Surrogate-model predictions

{"formula": "monoclinic HfO2", "sg": "P21/c", "case": "Si on Hf's site next to interstitial Li", "xc": "ML-predicted HSE06", "Eb for Si_Hf′ + Li_i^{•} ⇌ (Si_Hf-Li_i)^{×} (isolated defects minus complex) [eV]": 1.08}
{"formula": "4H-SiC", "sg": "P63mc", "case": "interstitial Na next to interstitial O", "xc": "estimated HSE06", "Eb for Na_i^{•} + O_i′′ ⇌ (Na_i-O_i)′ (isolated defects minus complex) [eV]": 1.44}